Output of a DFT surrogate for materials that may not exist (not simulated directly):

ML-r2SCAN+rVV10 gives PSbSr3 (Cmmm) an incompressibility K of 35 GPa.

ML-DFT (r2SCAN) predicts that CaIn2Zn (P4/mmm) has a cohesive energy of the solid of 2.40 eV/atom.

ML-r2SCAN shifted to the HSE06 gap predicts that CrNaO4Tl (P63) has an Abbe value of 14.2.

ML-r2SCAN+rVV10 shifted to the HSE06 gap gives Ag3BaNd2O13S3 (P-1) an Abbe value of 28.9.

ML-DFT (r2SCAN) gives Co2PtRh (Pmma) an imaginary dielectric function ε2 (interband only) at 5 eV of 5.66.

ML-DFT (r2SCAN) gives CaO9P3Rb (P-1) a lattice contribution to the static dielectric constant of 3.49.

ML-r2SCAN+rVV10 predicts that Ba2F2MgTe2 (P-4m2) has a transverse elastic wave velocity vt of 2.11 km s⁻¹.

ML-DFT (r2SCAN) gives Ca2Ga3Zn2 (C2/m) a bandwidth of hyperbolic dispersion of 0.000 eV.

ML-r2SCAN+rVV10 gives Pm-3m TmAu(111) on Fm-3m TiC(100) a contact potential of -1.49 eV.

ML-r2SCAN+rVV10 shifted to the HSE06 gap gives F12Pd2Si (Pbca) a zero-frequency electronic birefringence Δn(0) of 0.054.

ML-r2SCAN+rVV10 shifted to the HSE06 gap gives CdGaAsS (P21) a direct absorption onset at α = 10 μm⁻¹ of 2.86 eV.

ML-DFT (r2SCAN) predicts that Ta3Ir4Cu (P4/mmm) has an imaginary dielectric function ε2 (interband only) at 3 eV of 23.7.

ML-DFT (r2SCAN) predicts that La2Pd3Sn2 (C2/m) has a bandwidth of hyperbolic dispersion of 0.000 eV.

ML-DFT (r2SCAN) predicts that Al3LuO6 (Cmcm) has a phonon contribution to the Helmholtz free energy (T = 298 K) of 66 meV/atom.

ML-DFT (r2SCAN) gives CsAlF4 (P-62m) an estimated dE_g^dir/d ln V of -6.20 eV.

ML-r2SCAN+rVV10 shifted to the HSE06 gap gives Cl10Er6Tl (P-1) (remark: 4f levels left out) an estimated blueshift of the absorption onset from the bandgap of 0.211 eV.